Task: estimate the ML-r²SCAN+U shifted to the HSE06 gap result for La3Ni2BrO7 (C2/m).
Answer: predicted onset–gap separation (E_onset − E_gap) 0.197 eV

Task: estimate the ML-r²SCAN shifted to the HSE06 gap result for RbCaH2F (P4/mmm).
Answer: predicted onset–gap separation (E_onset − E_gap) 0.206 eV

Task: estimate the ML-r²SCAN shifted to the HSE06 gap result for NiTi11O24 (Immm).
Answer: predicted onset–gap separation (E_onset − E_gap) 0.300 eV

Q: What does ML-r²SCAN shifted to the HSE06 gap give for TlAg(PdO3)2 (R-3)?
A: The predicted onset–gap separation (E_onset − E_gap) is 0.201 eV.

Task: estimate the ML-r²SCAN shifted to the HSE06 gap with spin–orbit coupling result for Tl2YGaCl6 (R-3).
Answer: predicted onset–gap separation (E_onset − E_gap) 0.122 eV

Task: estimate the ML-r²SCAN+rVV10 shifted to the HSE06 gap result for C9H9CrNO7 (Cc).
Answer: predicted onset–gap separation (E_onset − E_gap) 0.010 eV

Task: estimate the ML-r²SCAN+rVV10 shifted to the HSE06 gap result for RePuCl5 (P21/m).
Answer: predicted onset–gap separation (E_onset − E_gap) 0.030 eV

Q: What does ML-r²SCAN+rVV10 shifted to the HSE06 gap give for K2NbSeCl5 (I4mm)?
A: The predicted onset–gap separation (E_onset − E_gap) is 0.343 eV.

Q: What does ML-r²SCAN shifted to the HSE06 gap give for NaTlF4 (I41/a)?
A: The predicted onset–gap separation (E_onset − E_gap) is 0.218 eV.

Q: What does ML-r²SCAN shifted to the HSE06 gap give for Nb2P4O15 (P-1)?
A: The predicted onset–gap separation (E_onset − E_gap) is 0.082 eV.

Task: estimate the ML-r²SCAN shifted to the HSE06 gap result for ThOS (P213).
Answer: predicted onset–gap separation (E_onset − E_gap) 0.315 eV

Task: estimate the ML-r²SCAN+U shifted to the HSE06 gap result for La2MnCrO6 (C2/m).
Answer: predicted onset–gap separation (E_onset − E_gap) 0.386 eV

Task: estimate the ML-r²SCAN shifted to the HSE06 gap result for La2BiAlO6 (P21/c).
Answer: predicted onset–gap separation (E_onset − E_gap) 0.319 eV

Q: What does ML-r²SCAN+U shifted to the HSE06 gap give for Ba2Y4GaNi3O14 (C2)?
A: The predicted onset–gap separation (E_onset − E_gap) is 0.171 eV.

Q: What does ML-r²SCAN shifted to the HSE06 gap give for CsGeF5 (P4/mmm)?
A: The predicted onset–gap separation (E_onset − E_gap) is 0.708 eV.

Q: What does ML-r²SCAN shifted to the HSE06 gap give for Li3Sc2(SbO4)3 (Pnnm)?
A: The predicted onset–gap separation (E_onset − E_gap) is 0.489 eV.

Q: What does ML-r²SCAN+rVV10 shifted to the HSE06 gap give for Cs3RbTe2 (P-4m2)?
A: The predicted onset–gap separation (E_onset − E_gap) is 0.385 eV.

Q: What does ML-r²SCAN+rVV10 shifted to the HSE06 gap give for La3MgAlS7 (P63)?
A: The predicted onset–gap separation (E_onset − E_gap) is 0.346 eV.

Task: estimate the ML-r²SCAN shifted to the HSE06 gap result for Er2O2S (P-3m1) (remark: 4f levels left out).
Answer: predicted onset–gap separation (E_onset − E_gap) 0.721 eV

Q: What does ML-r²SCAN shifted to the HSE06 gap give for LaBiOSe2 (P4/nmm)?
A: The predicted onset–gap separation (E_onset − E_gap) is 0.000 eV.

Q: What does ML-r²SCAN+rVV10 shifted to the HSE06 gap give for Na3Sr3Sb2P (P-62m)?
A: The predicted onset–gap separation (E_onset − E_gap) is 0.139 eV.

Q: What does ML-r²SCAN shifted to the HSE06 gap give for K4FeTe3 (P21/m)?
A: The predicted onset–gap separation (E_onset − E_gap) is 0.054 eV.

Q: What does ML-r²SCAN shifted to the HSE06 gap give for La3AlSe6 (Cmc21)?
A: The predicted onset–gap separation (E_onset − E_gap) is 0.209 eV.

Task: estimate the ML-r²SCAN shifted to the HSE06 gap result for CaY2SnO6 (R3).
Answer: predicted onset–gap separation (E_onset − E_gap) 0.187 eV

Task: estimate the ML-r²SCAN shifted to the HSE06 gap result for wurtzite CuH.
Answer: predicted onset–gap separation (E_onset − E_gap) 0.853 eV

Task: estimate the ML-r²SCAN+U+rVV10 shifted to the HSE06 gap result for TlCoRhCl6 (C2).
Answer: predicted onset–gap separation (E_onset − E_gap) 0.133 eV

Q: What does ML-r²SCAN+rVV10 shifted to the HSE06 gap give for C14H16CuN8O10 (P-1)?
A: The predicted onset–gap separation (E_onset − E_gap) is 0.689 eV.

Task: estimate the ML-r²SCAN shifted to the HSE06 gap result for Sr3In2Ge2O10 (C2).
Answer: predicted onset–gap separation (E_onset − E_gap) 0.514 eV

Q: What does ML-r²SCAN+rVV10 shifted to the HSE06 gap give for C2H6GdO2VS2 (P-1)?
A: The predicted onset–gap separation (E_onset − E_gap) is 0.086 eV.

Task: estimate the ML-r²SCAN+rVV10 shifted to the HSE06 gap result for Bi2InSe4Cl (C2/m).
Answer: predicted onset–gap separation (E_onset − E_gap) 0.304 eV

Q: What does ML-r²SCAN+rVV10 shifted to the HSE06 gap give for BiCl3 (C2/m)?
A: The predicted onset–gap separation (E_onset − E_gap) is 0.190 eV.

Task: estimate the ML-r²SCAN+rVV10 shifted to the HSE06 gap result for C24H22I6Se6 (P-1).
Answer: predicted onset–gap separation (E_onset − E_gap) 0.077 eV